A fitted model's guesses for possibly hypothetical materials.

## Cs$_{3}$NaW$_{2}$O$_{8}$ (C2/c)
ML-r²SCAN results
elastic modulus c$_{33}$: 46 GPa

## CsCaVS4 (P21/m)
ML-r2SCAN+rVV10 results
electron DOS mass m$_{de}$: 2.7 m_0

## CaMg$_{14}$CdO$_{16}$ (Pmmm)
ML-r2SCAN+U results
zero-point energy (ZPE): 69 meV/atom

## KLaS$_{2}$ (R$\bar{3}$m)
ML-r2SCAN+rVV10 and r2SCAN results
summed IR intensity ΣI_IR: 1532 km/mol

## CaLa$_{6}$ThNi$_{16}$ (P3m1)
ML-r²SCAN results
ε$_{2}$^inter(1 eV): 43

## CoZnSnF$_{6}$ (P312)
ML-HSE results
optical anisotropy Δn: 0.01

## Ba$_{2}$Mo$_{3}$O$_{8}$ (P6$_{3}$mc)
ML-r2SCAN with spin–orbit coupling results
CB spin-splitting coefficient α: 0.075 eV Å

## GeWO$_{4}$ (C2/m)
ML-HSE results
estimated E$_{g}$ (direct): 1.4 eV